Estimated by a model fitted to DFT

## cobalt(0001) in contact with Ti-terminated Ti2AlC(0001)
ML-predicted r2SCAN+rVV10 results
remark: this method has passed no lab check, and failed one on pairs that react
work of interfacial separation per unit area: 4.8 J m⁻²

## lithium nitride (10-10) with a TmMg(100) overlayer
ML-predicted r2SCAN+rVV10 results
remark: this method failed a lab check: work of separation
interface separation energy: 1.8 J m⁻²

## iron diphosphide (010) with a nickel(111) overlayer
ML-predicted r2SCAN+rVV10 results
remark: this method failed a lab check: work of separation
interface separation energy: 3.6 J m⁻²

## Cmcm ScGe(010) on Fm-3m Co2MnSi(211)
ML-predicted r2SCAN+rVV10 results
interface separation energy: 3.2 J m⁻²

## tungsten disilicide (110) with an yttrium tetraboride (100) overlayer
ML-predicted r2SCAN+rVV10 results
interface separation energy: 2.8 J m⁻²

## CoGa3(001) with a CuAu(001) overlayer
ML-predicted r2SCAN+rVV10 results
interface separation energy: 3.2 J m⁻²

## AgMg(110) in contact with V-terminated trivanadium silicide (111)
ML-predicted r2SCAN+rVV10 results
remark: this method has passed no lab check, and failed one on pairs that react
work of interfacial separation per unit area: 2.5 J m⁻²

## lead selenide (111) with a platinum(111) overlayer
ML-predicted r2SCAN+rVV10 results
remark: this method failed a lab check: work of separation
interface separation energy: 1.1 J m⁻²

## Imma BaAg2(112) on Cmcm V2B3(111)
ML-predicted r2SCAN+rVV10 results
interface separation energy: 2.1 J m⁻²

## SrSn(111) with a Ti3AlN(100) overlayer
ML-predicted r2SCAN+rVV10 results
interface separation energy: 1.6 J m⁻²

## rubidium iodide (100) with a titanium monoselenide (10-10) overlayer
ML-predicted r2SCAN+rVV10 results
remark: this method failed a lab check: work of separation
interface separation energy: 0.2 J m⁻²

## Pm-3m ScAl3(111) on R-3m Al4C3(0001)
ML-predicted r2SCAN+rVV10 results
remark: this method failed a lab check: work of separation
interface separation energy: 1.2 J m⁻²

## zirconium(0001) with a dysprosium dihydride (111) overlayer
ML-predicted r2SCAN+rVV10 results
interface separation energy: 2.2 J m⁻²

## gadolinium orthogallate (100) with a zirconium dodecaboride (110) overlayer
ML-predicted r2SCAN+rVV10 results
remark: this method failed a lab check: work of separation
interface separation energy: 2.3 J m⁻²

## P-3m1 ZrS2(0001) on R-3m Ba3P2O8(0001)
ML-predicted r2SCAN+rVV10 results
interface separation energy: 0.3 J m⁻²

## Pnma BiCuS2(001) on P4mm BaTiO3(210)
ML-predicted r2SCAN+rVV10 results
interface separation energy: 0.7 J m⁻²